Machine-learning estimates, not calculations

Compound	Method	Remark	Ideal work of separation [J/m^2]
P4/mbm Nb3B2(111) on P6/mmm AlB2(10-11)	ML-predicted r2SCAN+rVV10	-	4.1
Mo3B2(110)/Os(10-11) interface	ML-predicted r2SCAN+rVV10	-	6.68
Co2Al9(101)/SiC(111)A [F-43m] interface	ML-predicted r2SCAN+rVV10	this method failed a lab check: work of separation	4.57
Pnma Nb2C(201) on P4/nmm LaOBr(001)	ML-predicted r2SCAN+rVV10	this method failed a lab check: work of separation	0.46
NdZn(110)/NaRhO2(10-14) interface	ML-predicted r2SCAN+rVV10	this method failed a lab check: work of separation	2.6
AgMg(110)–SrO-terminated SrTiO3(001) (cubic perovskite structure) interface	ML-predicted r2SCAN+rVV10	this method failed a lab check: a work of adhesion's change between two substrates	0.79
I41md TaP(101) on I4/mmm In(101)	ML-predicted r2SCAN+rVV10	-	1.92
TbMg(111)/La4Ti3O12(0001) interface	ML-predicted r2SCAN+rVV10	this method failed a lab check: work of separation	2.09
P6/mmm AlB2(10-12) on Imma Zn2SnO4(001) [spinel (100)]	ML-predicted r2SCAN+rVV10	this method failed a lab check: work of separation	2.24
Fd-3m Fe3O4(110) on Pnma SrSnO3(001)	ML-predicted r2SCAN+rVV10	this method failed a lab check: work of separation	2.74
Cd(10-11)/Sn(101) interface	ML-predicted r2SCAN+rVV10	-	1.09
Zr(0001)/TiAl3(101) interface	ML-predicted r2SCAN+rVV10	-	3.35